ML-r2SCAN meta-GGA gives the (100) surface of LiBaScWO6 (F-43m) a valence band maximum below the vacuum level of 4.8 eV.
ML-r2SCAN meta-GGA predicts that the Pb$_4$Na$_2$VSbO$_{13}$ (001) surface (P2$_1$) has a valence band maximum below the vacuum level of 6.3 eV.
ML-r²SCAN+rVV10 gives the (20-21) surface of CoSeCl (P3m1) a valence band maximum below the vacuum level of 5.9 eV.
ML-r2SCAN meta-GGA gives the RbAg$_2$F$_7$ (22-1) surface (C2/c) a valence band maximum below the vacuum level of 8.6 eV.
ML-r2SCAN meta-GGA gives the (11-20) surface of RbKGa2H8 (R-3) a valence band maximum below the vacuum level of 6.8 eV.
ML-r²SCAN+U gives the (41-1) face of BiNiO(TaO$_4$) (P-1) a valence band maximum below the vacuum level of 6.2 eV.
ML-DFT (PBEsol) predicts that the BaSrNb$_2$O$_7$ (010) surface (Cmc2$_1$) has a valence band maximum below the vacuum level of 6.4 eV.
ML-r2SCAN meta-GGA predicts that the (010) surface of CsYZnTe3 (Cmcm) has a valence band maximum below the vacuum level of 2.8 eV.
ML-r²SCAN+rVV10 gives the BaPr$_2$S$_4$ (311) surface (Fd-3m) (remark: 4f levels left out) a valence band maximum below the vacuum level of 4.5 eV.
ML-r²SCAN+rVV10 predicts that the Pa$_6$SiI$_{12}$ (10-11) surface (R-3) has a valence band maximum below the vacuum level of 3.9 eV.
ML-r2SCAN meta-GGA gives the Zn$_2$LaBO$_5$ (111) surface (I4/mcm) a valence band maximum below the vacuum level of 5.4 eV.
ML-r2SCAN meta-GGA gives the Zn$_2$AlO$_2$N (110) surface (Cmc2$_1$) a valence band maximum below the vacuum level of 5.9 eV.
ML-r2SCAN meta-GGA predicts that the Ca$_2$V$_2$Te$_2$O$_{11}$ (012) surface (P2$_1$/m) has a valence band maximum below the vacuum level of 7.0 eV.
ML-r2SCAN meta-GGA predicts that the Zr$_2$WN$_4$ (100) surface (P2$_1$) has a valence band maximum below the vacuum level of 3.5 eV.
ML-r2SCAN meta-GGA gives the SrSnO$_3$ (0001) surface (P6$_3$22) a valence band maximum below the vacuum level of 3.9 eV.
ML-r²SCAN+D4 predicts that the LaBiOSe$_2$ (001) surface (P2$_1$/m) has a valence band maximum below the vacuum level of 5.5 eV.
ML-r²SCAN+rVV10 gives the YNdSe$_3$ (211) surface (Pnma) (remark: 4f levels left out) a valence band maximum below the vacuum level of 5.5 eV.
ML-r²SCAN+rVV10 predicts that the (0001) surface of NaTaN2 (R-3m) has a valence band maximum below the vacuum level of 1.7 eV.
ML-r²SCAN+rVV10 predicts that the (100) surface of CuBeGaS3 (P21) has a valence band maximum below the vacuum level of 5.6 eV.
ML-r2SCAN meta-GGA predicts that the KHCr$_2$O$_7$ (10-3) surface (P2$_1$/c) has a valence band maximum below the vacuum level of 7.9 eV.
ML-r2SCAN meta-GGA gives the AgCa$_3$RuO$_6$ (11-20) surface (R-3c) a valence band maximum below the vacuum level of 3.5 eV.
ML-DFT (PBEsol) predicts that the AgGaS$_2$ (11-26) surface (R-3m) has a valence band maximum below the vacuum level of 5.7 eV.
ML-r2SCAN meta-GGA predicts that the Li$_3$GaP$_2$ (221) surface (Cmce) has a valence band maximum below the vacuum level of 4.0 eV.
ML-r²SCAN+rVV10 predicts that the (010) surface of BaCeCuSe2S (Cmcm) has a valence band maximum below the vacuum level of 2.1 eV.
ML-r2SCAN meta-GGA predicts that the TiIn$_2$B$_6$Pb$_9$O$_{18}$ (10-11) surface (R3) has a valence band maximum below the vacuum level of 4.2 eV.
ML-r2SCAN meta-GGA predicts that the CsTbTe$_4$ (111) surface (P4/nbm) (remark: 4f levels left out) has a valence band maximum below the vacuum level of 3.9 eV.
ML-r2SCAN meta-GGA gives the CsKNa$_2$TiS$_4$ (101) surface (P1) a valence band maximum below the vacuum level of 4.3 eV.
ML-r2SCAN meta-GGA predicts that the InPF$_6$ (11-20) surface (R-3) has a valence band maximum below the vacuum level of 7.7 eV.
ML-r2SCAN meta-GGA gives the Ba$_3$Sc$_2$O$_5$Br$_2$ (001) surface (I4/mmm) a valence band maximum below the vacuum level of 6.4 eV.
ML-r²SCAN+rVV10 predicts that the La$_2$SnO$_2$Se$_3$ (211) surface (Pnma) has a valence band maximum below the vacuum level of 5.1 eV.
ML-r2SCAN meta-GGA predicts that the PbTiO$_3$ (11-20) surface (R3c) has a valence band maximum below the vacuum level of 6.2 eV.
ML-r2SCAN meta-GGA gives the InHfF$_7$ (100) surface (P2$_1$/c) a valence band maximum below the vacuum level of 10.2 eV.